Surrogate-model predictions

Formula; Space group; System; Theory; Remark; Result
TiO2; P42/mnm; diffusing P interstitials with charge +1, rutile; surrogate r2SCAN; -; activation energy for migration 1.1 eV
HfO2; Pca21; In hopping via vacancies, polar orthorhombic, on Hf's site, paired with a vacancy of Hf, charge -5; ML-estimated HSE06; -; migration energy 2.43 eV
diamond cubic Si; Fd-3m; complex of a Cl_i interstitial and a lithium interstitial; ML-estimated HSE06; -; defect-pair binding energy for Cl_i(0) + Li_i(+1) → Cl_i–Li_i(+1) 0.36 eV
4H-SiC; -; Cl_C-Na_i complex; surrogate HSE06; -; charge-conserving binding energy for Cl_C(0) + Na_i(+1) → Cl_C–Na_i(+1) 0.6 eV
Al2O3; R-3c; interstitial iron diffusion, corundum, charge +1; ML-r2SCAN; -; diffusion barrier 2.57 eV
rock-salt MgO; -; interstitial As in charge state +5; surrogate HSE06; -; activation energy for migration 3.24 eV
alpha-quartz SiO2; -; substitutional C on the O site and the N interstitial on neighbouring sites; ML-estimated HSE06; shallow levels aren't counted; transition level below conduction band (+1/0) 4.25 eV